ML estimates for possibly hypothetical materials:

compound, space group, functional, remark, result
a-(SiO2)0.895(P2O5)0.055(B2O3)0.05, -, ML-r²SCAN+rVV10, a learned potential made the glass, density 2.2 g/cm³
a-(HfO2)0.645(WO3)0.28(Al2O3)0.075, -, ML-r²SCAN with HSE06's shift, a learned potential made the glass; this method failed a lab check, estimated Tauc gap 4.2 eV
TiAl(101) on YPO4(100), -, ML-r²SCAN+rVV10 with HSE06 band edges, -, electron barrier 3.1 eV
TmAl6Te(2 1 2) surface, P-1, ML-r²SCAN, -, work function 4.0 eV
amorphous Hf87Ba8La5 oxide, -, ML-r²SCAN with HSE06's shift, a learned potential made the glass; this method failed a lab check, estimated Tauc gap 5.5 eV
Sc in Cu at 900 K, -, ML-r²SCAN, -, free energy of segregation to grain boundaries -0.8 eV
2L-AlGeTe3, -, ML-r²SCAN+rVV10, this method failed a lab check, work of separation 0.25 J/m²
TaNb6Mo, Cmmm, ML-r²SCAN, -, bulk modulus 188 GPa